ML-r2SCAN+rVV10 with HSE06 band edges predicts that iridium(111)/rock salt-type sodium fluoride (001) has an n-type Schottky barrier of 5.04 eV.
ML-r2SCAN+rVV10 with HSE06 band edges gives RuAl(110) on ZnTiO3(10−14) (ilmenite structure) an n-type Schottky barrier of 1.38 eV.